To the reader: each result here is what a machine-learned model estimates the named functional would give, not a calculation or measurement. Some random noise has been added.

The ML-predicted r2SCAN functional places the work of separation (relaxed separated slabs minus the joined interface, per unit area, with the impurity on its preferred side) for Ce(111) in contact with PtCoO2(11-20) (delafossite structure) across an interface containing Ti at a coverage of 0.67 ML (remark: not checked against measurements) at about 2.6 J/m².
For the Ag_i defect located at the Si(001)/Ba boundary (remark: an idealized interface), the ML-predicted r2SCAN interfacial segregation energy (energy at the preferred interface site, taking the semiconductor interior as zero) is about -3.10 eV.
The ML-predicted r2SCAN result for the relaxed adhesion energy (work per area to split the interface, minimized over which surface keeps the impurity) of CuZn(110) in contact with WSi2(001) (molybdenum disilicide structure) across an interface containing O impurities at 1.1e15 cm⁻² (remark: not checked against measurements) is 1.0 J/m².
The ML-predicted HSE06 binding energy (neutral pair relative to its separate neutral parts, positive if bound) for F on the Mo sublattice with a single Mn adatom as its nearest neighbour in monolayer MoTe2 is about 2.4 eV.
ML-predicted r2SCAN+rVV10 predicts the separation energy per unit area (after relaxation, impurity kept on the side that minimizes the energy) for the Tl(0001)/rock salt-type KBr(001) interface after the addition of Cl at a coverage of 3/4 ML (remark: this method failed a lab check: a work of adhesion's change between two substrates) to be 0.3 J/m².
Evaluating the relaxed adhesion energy (work per area to split the interface, minimized over which surface keeps the impurity) for Ba(110) in contact with Co2Si-type Ni2Si(100) across an interface containing F impurities at 1.2e15 cm⁻² (remark: this method has passed no lab check, and failed one on pairs that react) with ML-predicted r2SCAN+rVV10 gives 2.2 J/m².
ML-predicted HSE06 puts the pair binding energy for a vacancy on the O sublattice immediately neighbouring interstitial Au in rutile SnO2 (remark: all defects neutral) at 4.2 eV.
The short answer is that the ML-predicted r2SCAN+rVV10 relaxed separation work for an interface holding 8.6 Cl atoms per square nanometre between Mo(110) and LaAlO3(10-10) (rhombohedral perovskite structure) (remark: this method failed a lab check: a work of adhesion's change between two substrates) is about 0.5 J/m2.
